Machine-learning estimates, not calculations

{"formula": "film of rhombohedral NaHF2(01-12) on anti-K2NiF4-type Ca4Bi2O(001)", "xc": "ML-predicted r2SCAN+rVV10", "work of separation [J/m²]": 0.57}
{"formula": "F-43m HoNiSb(110) on Pnma SnSe(100)", "xc": "ML-predicted r2SCAN+rVV10", "work of separation [J/m²]": 1.06}
{"formula": "film of B2 PrHg(110) on palmierite-type Sr3V2O8(01-12)", "xc": "ML-predicted r2SCAN+rVV10", "remark": "this method failed a lab check: work of separation", "work of separation [J/m²]": 1.33}
{"formula": "film of tetragonal BaO2(001) on matlockite-type CaHBr(001)", "xc": "ML-predicted r2SCAN+rVV10", "work of separation [J/m²]": 0.37}
{"formula": "P63/mmc ZrNi3(10-10) on Fm-3m YSe(100)", "xc": "ML-predicted r2SCAN+rVV10", "work of separation [J/m²]": 2.25}
{"formula": "film of NaCl-type TbAs(100) on face-centered cubic Pb(111)", "xc": "ML-predicted r2SCAN+rVV10", "work of separation [J/m²]": 0.74}
{"formula": "film of hexagonal MoC(10-10) on post-perovskite CaPtO3(011)", "xc": "ML-predicted r2SCAN+rVV10", "remark": "this method failed a lab check: work of separation", "work of separation [J/m²]": 2.63}
{"formula": "film of rhombohedral Ti2O3(01-12) on ferroelectric orthorhombic HfO2(210)", "xc": "ML-predicted r2SCAN+rVV10", "remark": "this method failed a lab check: work of separation", "work of separation [J/m²]": 2.28}
{"formula": "film of cubic LaS(100) on orthorhombic Sb2S3(100)", "xc": "ML-predicted r2SCAN+rVV10", "remark": "this method failed a lab check: work of separation", "work of separation [J/m²]": 1.19}
{"formula": "film of tetragonal FePt(101) on high-temperature BaGeO3(001)", "xc": "ML-predicted r2SCAN+rVV10", "remark": "this method failed a lab check: work of separation", "work of separation [J/m²]": 0.84}
{"formula": "film of α-Ti3SiC2(10-12) on TiSi2(111) (Fddd)", "xc": "ML-predicted r2SCAN+rVV10", "work of separation [J/m²]": 2.49}
{"formula": "Pm-3m YAg(100) on Cmcm SnSe(010)", "xc": "ML-predicted r2SCAN+rVV10", "remark": "this method failed a lab check: work of separation", "work of separation [J/m²]": 2.51}
{"formula": "NiAl(110) bonded to C49-type TiSi2(111)", "xc": "ML-predicted r2SCAN+rVV10", "remark": "this method has passed no lab check, and failed one on pairs that react", "work of separation [J/m²]": 2.46}
{"formula": "film of tetragonal WSi2(101) on cubic LaS(100)", "xc": "ML-predicted r2SCAN+rVV10", "work of separation [J/m²]": 2.03}
{"formula": "film of tetragonal MnIr(110) on rhombohedral RbHoS2(10-14)", "xc": "ML-predicted r2SCAN+rVV10", "remark": "this method failed a lab check: work of separation", "work of separation [J/m²]": 1.59}
{"formula": "film of tetragonal TaP(001) on marcasite-type NiSb2(110)", "xc": "ML-predicted r2SCAN+rVV10", "work of separation [J/m²]": 3.58}
{"formula": "film of hexagonal ZrNi3(10-10) on cubic LaH2(110)", "xc": "ML-predicted r2SCAN+rVV10", "work of separation [J/m²]": 2.1}
{"formula": "I4/mcm Mo2B(001) on Pnma ZrPtGe(100)", "xc": "ML-predicted r2SCAN+rVV10", "work of separation [J/m²]": 4.04}
{"formula": "film of CrB-type TaB(001) on hexagonal Ti2GaC(10-10)", "xc": "ML-predicted r2SCAN+rVV10", "work of separation [J/m²]": 3.08}
{"formula": "film of inverse perovskite Ti3AlN(100) on cubic HgF2(100)", "xc": "ML-predicted r2SCAN+rVV10", "remark": "this method failed a lab check: work of separation", "work of separation [J/m²]": 3.94}
{"formula": "Co(0001) on B-ended NbB2(0001) (aluminium diboride structure)", "xc": "ML-predicted r2SCAN+rVV10", "remark": "this method has passed no lab check, and failed one on pairs that react", "work of separation [J/m²]": 4.7}
{"formula": "Cmcm ScGe2(010) on I4/mmm Pt2Si(112)", "xc": "ML-predicted r2SCAN+rVV10", "work of separation [J/m²]": 2.73}
{"formula": "film of face-centered cubic Au(111) on cubic ZrB12(110)", "xc": "ML-predicted r2SCAN+rVV10", "work of separation [J/m²]": 2.73}
{"formula": "film of L12-ordered CuAu3(110) on rhombohedral Bi(01-12)", "xc": "ML-predicted r2SCAN+rVV10", "work of separation [J/m²]": 1.5}